* AgAlSeTe in #9, neutral vacant Ag site, Ag-rich conditions: ML-r2SCAN+rVV10 defect formation enthalpy ΔH<sub>f</sub> 0.63 eV